# Estimates from a network trained on simulations for possibly hypothetical materials

According to ML-HSE06+SOC, an AlSb/InPSb (Sb fraction 0.1875) heterostructure on a (001) InAs substrate (remark: this method failed a lab check) has a hole barrier from the first layer into the second of 0.25 eV.

At the ML-HSE06+SOC level, a CdSTe (Te fraction 0.8125)/CdMgTe (Cd fraction 0.25) heterostructure on a (001) MgTe substrate (remark: this method failed a lab check) shows a hole barrier from the first layer into the second of 0.41 eV.

According to ML-HSE06+SOC, a MgSTe (Te fraction 0.1875)/MgSSe (Se fraction 0.5) heterostructure on a (001) GaAs substrate (remark: this method failed a lab check) has a hole barrier from the first layer into the second of 0.70 eV.

According to ML-HSE06+SOC, an In₀.₅Al₀.₀₆₂₅Ga₀.₄₃₇₅As/In₀.₆₂₅Al₀.₃₇₅As₀.₇₅Sb₀.₂₅ heterostructure on a (001) InP substrate (remark: this method failed a lab check) has a hole barrier from the first layer into the second of -0.24 eV.

According to ML-HSE06+SOC, a GaSb/In₀.₅₆₂₅Ga₀.₄₃₇₅As₀.₇₅Sb₀.₂₅ heterostructure on a (110) GaSb substrate (remark: this method failed a lab check) has a hole barrier from the first layer into the second of 0.33 eV.

At the ML-HSE06+SOC level, an In₀.₁₂₅Al₀.₁₈₇₅Ga₀.₆₈₇₅As₀.₅₆₂₅P₀.₄₃₇₅/InAlP (In fraction 0.25) heterostructure on a (001) ZnSe substrate (remark: this method failed a lab check) shows a hole barrier from the first layer into the second of 0.57 eV.

According to ML-HSE06+SOC, an In₀.₃₁₂₅Ga₀.₆₈₇₅As₀.₀₆₂₅Sb₀.₉₃₇₅/InGaSb (In fraction 0.1875) heterostructure on a (001) InP substrate (remark: this method failed a lab check) has a hole barrier from the first layer into the second of 0.00 eV.

According to ML-HSE06+SOC, an In₀.₅Al₀.₁₂₅Ga₀.₃₇₅As/AlAs₀.₃₁₂₅P₀.₃₇₅Sb₀.₃₁₂₅ heterostructure on a (001) InP substrate (remark: this method failed a lab check) has a hole barrier from the first layer into the second of 0.07 eV.

According to ML-HSE06+SOC, a Hg₀.₅Cd₀.₅S₀.₆₂₅Se₀.₃₁₂₅Te₀.₀₆₂₅/In₀.₆₈₇₅Al₀.₃₁₂₅As₀.₄₃₇₅P₀.₅₆₂₅ heterostructure on a (001) Al₀.₇₅Ga₀.₂₅As substrate (remark: this method failed a lab check) has a hole barrier from the first layer into the second of -0.19 eV.

According to ML-HSE06+SOC, an AlGaAs (Al fraction 0.1875)/In₀.₁₂₅Al₀.₂₅Ga₀.₆₂₅As heterostructure on a (110) Ge substrate (remark: this method failed a lab check) has a hole barrier from the first layer into the second of -0.03 eV.

According to ML-HSE06+SOC, In0.0625Al0.9375As0.25Sb0.75/InAs0.8125P0.1875 on MgS0.3125Se0.6875(001) (remark: this method failed a lab check) has a hole barrier from the first layer into the second of 0.29 eV.

According to ML-HSE06+SOC, an In₀.₅₆₂₅Al₀.₁₈₇₅Ga₀.₂₅As₀.₄₃₇₅P₀.₅₆₂₅/InP heterostructure on a (001) InP substrate (remark: this method failed a lab check) has a hole barrier from the first layer into the second of 0.18 eV.

According to ML-HSE06+SOC, an AlAsSb (Sb fraction 0.875)/AlAs heterostructure on a (001) InP substrate (remark: this method failed a lab check) has a hole barrier from the first layer into the second of 0.79 eV.

According to ML-HSE06+SOC, a GaAsSb (Sb fraction 0.6875)/GaAsSb (Sb fraction 0.9375) heterostructure on a (001) InP substrate (remark: this method failed a lab check) has a hole barrier from the first layer into the second of -0.22 eV.

According to ML-HSE06+SOC, Zn0.1875Cd0.8125Se/In0.25Al0.75As0.25Sb0.75 on InP(001) (remark: this method failed a lab check) has a hole barrier from the first layer into the second of -1.29 eV.

At the ML-HSE06+SOC level, an InAsP (P fraction 0.5625)/InPSb (Sb fraction 0.5625) heterostructure on a (001) InP substrate (remark: this method failed a lab check) shows a hole barrier from the first layer into the second of -0.78 eV.

At the ML-HSE06+SOC level, Ge/Si0.46875Ge0.53125 on GaAs(110) (remark: this method failed a lab check) shows a hole barrier from the first layer into the second of 0.31 eV.

At the ML-HSE06+SOC level, GaAs0.6875Sb0.3125/Al0.375Ga0.625As on GaAs(001) (remark: this method failed a lab check) shows a hole barrier from the first layer into the second of 0.70 eV.

At the ML-HSE06+SOC level, a ZnCdSe (Zn fraction 0.3125)/In₀.₁₂₅Al₀.₆₂₅Ga₀.₂₅As₀.₅Sb₀.₅ heterostructure on a (001) GaSb substrate (remark: this method failed a lab check) shows a hole barrier from the first layer into the second of -0.96 eV.

At the ML-HSE06+SOC level, an InAlAs (In fraction 0.5)/In₀.₃₇₅Al₀.₅₆₂₅Ga₀.₀₆₂₅As heterostructure on a (001) In₀.₃₇₅Al₀.₆₂₅As substrate (remark: this method failed a lab check) shows a hole barrier from the first layer into the second of 0.04 eV.

At the ML-HSE06+SOC level, In0.5Al0.4375Ga0.0625As/InP on InP(110) (remark: this method failed a lab check) shows a hole barrier from the first layer into the second of 0.23 eV.

According to ML-HSE06+SOC, a Si₀.₇₅Ge₀.₁₂₅Sn₀.₁₂₅/InAlAs (In fraction 0.375) heterostructure on a (001) GaAs substrate (remark: this method failed a lab check) has a hole barrier from the first layer into the second of 0.35 eV.

At the ML-HSE06+SOC level, an InGaAs (In fraction 0.0625)/In₀.₂₅Al₀.₅Ga₀.₂₅As₀.₈₇₅P₀.₁₂₅ heterostructure on a (001) AlP substrate (remark: this method failed a lab check) shows a hole barrier from the first layer into the second of 0.30 eV.

According to ML-HSE06+SOC, a MgSe/In₀.₃₁₂₅Al₀.₆₈₇₅As₀.₆₂₅Sb₀.₃₇₅ heterostructure on a (001) InP substrate (remark: this method failed a lab check) has a hole barrier from the first layer into the second of -2.08 eV.

At the ML-HSE06+SOC level, an In₀.₃₇₅Ga₀.₆₂₅As₀.₁₂₅Sb₀.₈₇₅/In₀.₁₂₅Al₀.₆₂₅Ga₀.₂₅Sb heterostructure on a (001) GaSb substrate (remark: this method failed a lab check) shows a hole barrier from the first layer into the second of 0.26 eV.

According to ML-HSE06+SOC, a GaSb/AlGaSb (Al fraction 0.375) heterostructure on a (001) InP substrate (remark: this method failed a lab check) has a hole barrier from the first layer into the second of 0.17 eV.

At the ML-HSE06+SOC level, an In₀.₃₁₂₅Al₀.₆₈₇₅As₀.₃₁₂₅P₀.₆₈₇₅/AlGaAs (Al fraction 0.25) heterostructure on a (001) GaAs substrate (remark: this method failed a lab check) shows a hole barrier from the first layer into the second of -0.52 eV.

According to ML-HSE06+SOC, an InAsP (P fraction 0.1875)/InAs heterostructure on a (001) InP substrate (remark: this method failed a lab check) has a hole barrier from the first layer into the second of -0.09 eV.

At the ML-HSE06+SOC level, an AlPSb (Sb fraction 0.75)/Al₀.₈₁₂₅Ga₀.₁₈₇₅As₀.₅₆₂₅P₀.₄₃₇₅ heterostructure on a (001) Ge substrate (remark: this method failed a lab check) shows a hole barrier from the first layer into the second of 1.02 eV.

At the ML-HSE06+SOC level, an InAlSb (In fraction 0.25)/In₀.₁₂₅Al₀.₄₃₇₅Ga₀.₄₃₇₅Sb heterostructure on a (001) InAs substrate (remark: this method failed a lab check) shows a hole barrier from the first layer into the second of -0.11 eV.

At the ML-HSE06+SOC level, a GaAsSb (Sb fraction 0.75)/Al₀.₅Ga₀.₅As₀.₁₂₅Sb₀.₈₇₅ heterostructure on a (001) In₀.₁₂₅Al₀.₈₇₅As substrate (remark: this method failed a lab check) shows a hole barrier from the first layer into the second of 0.10 eV.

According to ML-HSE06+SOC, an InAsP (P fraction 0.3125)/Zn₀.₀₆₂₅Mg₀.₉₃₇₅Se₀.₅Te₀.₅ heterostructure on a (110) GaSb substrate (remark: this method failed a lab check) has a hole barrier from the first layer into the second of 0.97 eV.